These calculated values have been blurred a little, so none is exact.

The approximate HSE06 hybrid DFT functional places the E_seg (relative to bulk In0.5Al0.5As) for substitutional Sc on the Al, Ga or In site at the In0.5Al0.5As/In0.5Ga0.5As(001) heterointerface (1.44×10¹⁴ per cm²) at about -0.03 eV.
Approximate r2SCAN meta-GGA | As_Ge or As_Si at the Si0.5Ge0.5/Ge(001) heterointerface (0.78×10¹⁴ per cm²) (remark: the alloy is an ordered stand-in) | E_seg (relative to bulk Si0.5Ge0.5) | about 0.0 eV
Entry for Se in place of As at the interface of Al0.5Ga0.5As on GaAs(001) (1.56×10¹⁴ per cm²): approximate HSE06 hybrid DFT E_seg (relative to bulk Al0.5Ga0.5As) = 0.04 eV.
When P incorporated on Ge or Si sites at the boundary between the Si0.5Ge0.5 layer and the underlying Si(110) (0.6×10¹⁴ per cm²) (remark: the alloy is an ordered stand-in) is treated with approximate r2SCAN meta-GGA, the E_seg (relative to bulk Si0.5Ge0.5) is about 0.08 eV.
Approximate r2SCAN meta-GGA E_seg (relative to bulk InP) for interstitial Cu at the In0.5Al0.5As/InP(001) interface (1.43×10¹⁴ per cm²): about 0.03 eV.
When Pb incorporated on Ge or Si sites at the boundary between the Si0.5Ge0.5 layer and the underlying Si(001) (1.69×10¹⁴ per cm²) (remark: the alloy is an ordered stand-in) is treated with approximate HSE06 hybrid DFT, the energy change on moving the impurity from bulk silicon to the interface is about 0.04 eV.
Note that the approximate r2SCAN meta-GGA E_seg (relative to bulk AlN) for O substituting for N at the AlN/GaN(0001) heterointerface (2.85×10¹⁴ per cm²) is -0.50 eV.
For a system consisting of phosphorus occupying Ge or Si lattice sites at the interface of germanium on (001)-oriented silicon (1.69×10¹⁴ per cm²), the approximate HSE06 hybrid DFT energy change on moving the impurity from bulk germanium to the interface is about -0.2 eV.
According to approximate HSE06 hybrid DFT, the energy change on moving the impurity from bulk silicon to the interface for Sb incorporated on Ge or Si sites at the boundary between the Si0.5Ge0.5 layer and the underlying Si(110) (1.19×10¹⁴ per cm²) (remark: the alloy is an ordered stand-in) equals 0.05 eV.
For O as an interstitial at the interface of Si0.5Ge0.5 on Ge(001) (0.78×10¹⁴ per cm²) (remark: the alloy is an ordered stand-in), the approximate r2SCAN meta-GGA energy change on moving the impurity from bulk germanium to the interface is -1.80 eV.
System: Pb incorporated on Ge or Si sites at the boundary between the Si0.75Ge0.25 layer and the underlying Si(001) (1.69×10¹⁴ per cm²) (remark: the alloy is an ordered stand-in); functional: approximate HSE06 hybrid DFT; energy change on moving the impurity from bulk silicon to the interface: -0.04 eV.
Our approximate r2SCAN meta-GGA estimate of the energy change on moving the impurity from bulk germanium to the interface for the Br interstitial at the interface between Ge and the Si(110) substrate (0.8×10¹⁴ per cm²) (remark: another sort of site lies lower) is about 0.01 eV.
The approximate r2SCAN meta-GGA result for the energy change on moving the impurity from bulk germanium to the interface of Al_Ge or Al_Si at the Si0.5Ge0.5/Ge(001) heterointerface (1.55×10¹⁴ per cm²) (remark: the alloy is an ordered stand-in) is about -0.01 eV.
The entry for the GaP/Si(001) heterojunction with Sn replacing an interfacial Si atom (0.84×10¹⁴ per cm²) records the approximate r2SCAN meta-GGA energy change on moving the impurity from bulk silicon to the interface as -0.12 eV.
Note on a substitutional Mg impurity (Al or Ga site) at the Al0.25Ga0.75N/GaN(0001) interface (2.85×10¹⁴ per cm²): E_seg (relative to bulk Al0.25Ga0.75N) with approximate r2SCAN meta-GGA is -0.12 eV.
